Mg3CdTe4 [P-43m], neutral Cd vacancy, Cd-rich by ML-r²SCAN => defect formation energy 3.53 eV
Sr2ScAlO5 [Cmc21] by ML-r²SCAN => electronic permittivity by r2SCAN 3.52
Ba9Nb2(N3)N9 [P-1] by ML-r²SCAN => energy of formation -0.99 eV per atom
BaSn$_{0.5}$Ge$_{0.5}$O$_{3}$/CaHfO$_{3}$ heterostructure on a (001) LaInO$_{3}$ substrate by an ML model of a dielectric-dependent hybrid with spin–orbit coupling (remark: this method failed a lab check) => electron barrier from the first layer into the second 3.95 eV